Estimated by a model fitted to DFT

At the ML-HSE06 level, the Cu interstitial immediately neighbouring a single F atom replacing N in wurtzite GaN (remark: shallow levels aren't counted) shows a transition level for +1/-1 relative to the VBM of 3.17 eV. According to ML-predicted HSE06, B substituting for C next to In substituting for C in 4H-SiC (remark: shallow levels aren't counted) has a +1/0 thermodynamic level (from VBM) of 0.9 eV. According to ML-estimated HSE06, Ga on Al's site next to interstitial vanadium (V, which isn't a vacancy) in α-Al2O3 [R-3c] (remark: shallow levels aren't counted) has a transition level above valence band (+3/+2) of 2.26 eV. At the ML-HSE06 level, a complex of Ag on the Hf site and N substituting for O in monoclinic HfO2 (remark: shallow levels aren't counted) shows a transition level above valence band (0/-1) of 2.52 eV. According to surrogate DFT-HSE06, the complex formed by the vanadium interstitial and a substitutional phosphorus atom in elemental silicon-I (remark: shallow levels aren't counted) has a trap level Et − Ev (2+/+) of 0.49 eV. According to ML-HSE06, the C_O-Li_Zr complex in monoclinic ZrO2 [P21/c] (remark: shallow levels aren't counted) has a ε(-3/-5) − E_V of 4.04 eV. At the ML-estimated HSE06 level, Hf on Ge's site next to I on O's site in quartz-type GeO2 (remark: shallow levels aren't counted) shows a +2/+1 thermodynamic level (from VBM) of 0.92 eV. According to estimated HSE06, the Be_Si-N_O complex in α-quartz SiO2 (remark: shallow levels aren't counted) has a location of ε(+2/+1) above the valence band edge of 1.05 eV. According to ML-estimated HSE06, C on N's site next to interstitial N in wurtzite AlN (remark: shallow levels aren't counted) has a location of ε(-2/-4) above the valence band edge of 5.53 eV. At the ML-predicted HSE06 level, the Ni_i defect directly beside substitutional Si on the Ga site in beta-Ga2O3 (remark: shallow levels aren't counted) shows an energy of the +3/+2 transition above the valence band top of 2.18 eV.